bilayer Al2Te3 by ML-r2SCAN+rVV10 (remark: this method failed a lab check) -> work of separation 0.221 J m⁻²
bilayer FeBr2 by ML-r2SCAN+rVV10 (remark: this method failed a lab check) -> work of separation 0.214 J m⁻²
bilayer CrCuP2Se6 by ML-r2SCAN+rVV10 (remark: this method failed a lab check) -> work of separation 0.274 J m⁻²
bilayer GeBi2Te4 by ML-r2SCAN+rVV10 (remark: this method failed a lab check) -> work of separation 0.314 J m⁻²
bilayer LiOH by ML-r2SCAN+rVV10 (remark: this method failed a lab check) -> work of separation 0.307 J m⁻²
bilayer FeCl2 by ML-r2SCAN+rVV10 (remark: this method failed a lab check) -> work of separation 0.207 J m⁻²
bilayer CoI2 by ML-r2SCAN+rVV10 (remark: this method failed a lab check) -> work of separation 0.217 J m⁻²
bilayer Mn2AsTe2 by ML-r2SCAN+rVV10 (remark: this method failed a lab check) -> work of separation 0.414 J m⁻²
bilayer CrCu2Te4 by ML-r2SCAN+rVV10 (remark: this method failed a lab check) -> work of separation 0.394 J m⁻²
bilayer Cu3S2O6Cl2 by ML-r2SCAN+rVV10 (remark: this method failed a lab check) -> work of separation 0.252 J m⁻²
bilayer ClO3F by ML-r2SCAN+rVV10 (remark: this method failed a lab check) -> work of separation 0.150 J m⁻²
bilayer LiSnPO3F(OH) by ML-r2SCAN+rVV10 (remark: this method failed a lab check) -> work of separation 0.539 J m⁻²
bilayer YAsS4 by ML-r2SCAN+rVV10 (remark: this method failed a lab check) -> work of separation 0.228 J m⁻²
bilayer AgPH2O2 by ML-r2SCAN+rVV10 (remark: this method failed a lab check) -> work of separation 0.233 J m⁻²
bilayer ScLiP2O6 by ML-r2SCAN+rVV10 (remark: this method failed a lab check) -> work of separation 0.290 J m⁻²
bilayer Sb2AsS2 by ML-r2SCAN+rVV10 (remark: this method failed a lab check) -> work of separation 0.388 J m⁻²